Surrogate-model predictions

film of Ta₂Se(001) (P4/nmm) on CuS(0001) (P6₃/mmc); ML-r²SCAN+rVV10; ideal work of separation (W_sep) 0.7 J/m²
film of AuZn(110) (Pm-3m) on Ta₅Ge₃(110) (I4/mcm); ML-r²SCAN+rVV10; ideal work of separation (W_sep) 3.2 J/m²
film of HfB₂(10-11) (P6/mmm) on LiBr(110) (Fm-3m); ML-r²SCAN+rVV10 (remark: this method failed a lab check: work of separation); ideal work of separation (W_sep) 0.6 J/m²
film of Cu₆Sn₅(001) (C2/c) on MnGa(001) (P4/mmm); ML-r²SCAN+rVV10; ideal work of separation (W_sep) 2.8 J/m²
film of Ti₂AlN(0001) (P6₃/mmc) on AlSb(111)B (F-43m); ML-r²SCAN+rVV10 (remark: this method failed a lab check: work of separation); ideal work of separation (W_sep) 3.3 J/m²
film of Mg₂GeO₄(110) (Fd-3m) on GeTe(110) (Fm-3m); ML-r²SCAN+rVV10; ideal work of separation (W_sep) 1.3 J/m²
film of Tm(10-11) (P6₃/mmc) on YGe(001) (Cmcm); ML-r²SCAN+rVV10; ideal work of separation (W_sep) 2.1 J/m²
film of KCl(110) (Fm-3m) on Li₃N(10-10) (P6/mmm); ML-r²SCAN+rVV10; ideal work of separation (W_sep) 0.3 J/m²
film of BaNiO₃(10-10) (P6₃/mmc) on LiF(100) (Fm-3m); ML-r²SCAN+rVV10; ideal work of separation (W_sep) 0.4 J/m²
film of SiO₂(100) (I-42d) on LiNbO₂(0001) (P6₃/mmc); ML-r²SCAN+rVV10; ideal work of separation (W_sep) 1.3 J/m²
film of In(110) (I4/mmm) on Ca₃SnO(100) (Pm-3m); ML-r²SCAN+rVV10 (remark: this method failed a lab check: work of separation); ideal work of separation (W_sep) 1.2 J/m²
film of In(001) (I4/mmm) on Li₂ZrF₆(10-10) (P-31m); ML-r²SCAN+rVV10 (remark: this method failed a lab check: work of separation); ideal work of separation (W_sep) 0.2 J/m²
Y(0001) on ZrSiO4(101) (zircon structure); ML-r²SCAN+rVV10 (remark: this method failed a lab check: a work of adhesion's change between two substrates); separation work 2.2 J/m²
film of Pd(110) (Fm-3m) on Ru₅Si₃(010) (Pbam); ML-r²SCAN+rVV10; ideal work of separation (W_sep) 4.2 J/m²
film of Re(0001) (P6₃/mmc) on HoS(100) (Fm-3m); ML-r²SCAN+rVV10; ideal work of separation (W_sep) 2.3 J/m²
Nb(110)/TaN-terminated tungsten carbide-type TaN(10−11) interface; ML-r²SCAN+rVV10 (remark: this method has passed no lab check, and failed one on pairs that react); separation work 4.6 J/m²
P63/mcm Y5Ge3(0001) on I4/mcm KInTe2(100); ML-r²SCAN+rVV10 (remark: this method failed a lab check: work of separation); ideal work of separation (W_sep) 1.4 J/m²
film of YIr₂(111) (Fd-3m) on ZrRh₃(111) (Pm-3m); ML-r²SCAN+rVV10; ideal work of separation (W_sep) 4.4 J/m²
film of ScPt(110) (Pm-3m) on ZrS₃(001) (P2₁/m); ML-r²SCAN+rVV10 (remark: this method failed a lab check: work of separation); ideal work of separation (W_sep) 1.5 J/m²
film of TmIn₃(100) (Pm-3m) on NbAs(101) (I4₁md); ML-r²SCAN+rVV10; ideal work of separation (W_sep) 2.3 J/m²
P6222 NbSi2(10-10) on P63/mmc Zn(10-10); ML-r²SCAN+rVV10; ideal work of separation (W_sep) 2.5 J/m²
film of PrMg₂(110) (Fd-3m) on TmAu(100) (Pm-3m); ML-r²SCAN+rVV10; ideal work of separation (W_sep) 2.5 J/m²
film of LaCuO₃(01-12) (R-3c) on Cu₂ZnSnS₄(001) (I-4); ML-r²SCAN+rVV10 (remark: this method failed a lab check: work of separation); ideal work of separation (W_sep) 2.1 J/m²
film of VTc(100) (Pm-3m) on YSi₂(101) (I4₁/amd); ML-r²SCAN+rVV10; ideal work of separation (W_sep) 4.7 J/m²
R-3m KYS2(0001) on P42/nmc HfO2(100); ML-r²SCAN+rVV10; ideal work of separation (W_sep) 0.3 J/m²
film of Pt₂Si₃(0001) (P6₃/mmc) on Co₂FeAl(100) (Fm-3m); ML-r²SCAN+rVV10; ideal work of separation (W_sep) 4.1 J/m²
film of Ti₂GaN(0001) (P6₃/mmc) on TlAlF₄(001) (P4/mmm); ML-r²SCAN+rVV10 (remark: this method failed a lab check: work of separation); ideal work of separation (W_sep) 0.4 J/m²
P6222 CrSi2(10-10) on R-3m RbSmO2(10-14); ML-r²SCAN+rVV10; ideal work of separation (W_sep) 1.5 J/m²
NiAl(110)/B-terminated AlB₂(0001) interface; ML-r²SCAN+rVV10 (remark: this method has passed no lab check, and failed one on pairs that react); separation work 3.2 J/m²
film of NiSb₂(110) (Pnnm) on FeB(210) (Pnma); ML-r²SCAN+rVV10; ideal work of separation (W_sep) 2.5 J/m²
film of CuScS₂(11-20) (P3m1) on CdS(110) (F-43m); ML-r²SCAN+rVV10; ideal work of separation (W_sep) 0.6 J/m²
Ce(001)/TiB(101) interface; ML-r²SCAN+rVV10 (remark: this method has passed no lab check, and failed one on pairs that react); separation work 3.4 J/m²